Estimates for ideal, clean interfaces

P6/mmm MgB2(10-11) grown on Fm-3m KCl(100) by estimated r2SCAN+rVV10 (remark: this method failed a lab check: work of separation) => work of separation 0.4 J m⁻²
Cmcm NbB(001) grown on Pm-3m AuZn(110) by estimated r2SCAN+rVV10 => work of separation 3.3 J m⁻²
Pt(001) on top of Ta-terminated tungsten carbide-type TaN(0001) by estimated r2SCAN+rVV10 (remark: this method has passed no lab check, and failed one on pairs that react) => work of separation 6.9 J m⁻²
P6/mmm ThNi2(10-10) on I-42d AgInSe2(101) by estimated r2SCAN+rVV10 (remark: this method failed a lab check: work of separation) => work of separation 2.1 J m⁻²